ML estimates for materials that may not exist (not first-principles results):

Formula; Functional; Remark; Young's modulus [GPa]
amorphous WBOxNy (W:B = 59:41, O:N = 84:16); ML-r2SCAN+rVV10; a learned potential made the glass; 55
Fe0.65Ni0.12Hf0.12Ga0.11 glass; ML-r2SCAN; "a learned potential made the glass; the modulus is about 15% above a fully relaxed glass's"; 128
amorphous Te0.33Se0.67; ML-r2SCAN+rVV10; a learned potential made the glass; 14.9
amorphous Sn40Zn30In21W9 oxide; ML-r2SCAN+rVV10; a learned potential made the glass; 106
amorphous Ge18Te70Se12; ML-r2SCAN+rVV10; a learned potential made the glass; 18.5
amorphous Si65Al27La8 oxynitride with 11% N; ML-r2SCAN+rVV10; a learned potential made the glass; 94
amorphous LaYTeOxNy (La:Y:Te = 54:36:10, O:N = 88:12); ML-r2SCAN+rVV10; a learned potential made the glass; 81
amorphous Al0.71Ge0.15B0.14O1.575; ML-r2SCAN+rVV10; a learned potential made the glass; 134
amorphous Sn76In16Hf6W2 oxide; ML-r2SCAN+rVV10; a learned potential made the glass; 126
amorphous Zr0.37Sn0.32In0.23Ti0.08O1.885; ML-r2SCAN+rVV10; a learned potential made the glass; 125
amorphous Zr0.58Si0.42; ML-r2SCAN; "a learned potential made the glass; the modulus is about 15% above a fully relaxed glass's"; 139
amorphous Pb0.38Nb0.34Ti0.28O1.79; ML-r2SCAN+rVV10; a learned potential made the glass; 55
amorphous Co83B10Cr7; ML-r2SCAN; "a learned potential made the glass; the modulus is about 15% above a fully relaxed glass's"; 160
amorphous Ba50Hf50 oxynitride with 16% N; ML-r2SCAN+rVV10; a learned potential made the glass; 66
amorphous Si0.04Sb0.16Se0.8; ML-r2SCAN+rVV10; a learned potential made the glass; 14.9
amorphous Y0.43Ti0.32Al0.25O1.66; ML-r2SCAN+rVV10; a learned potential made the glass; 123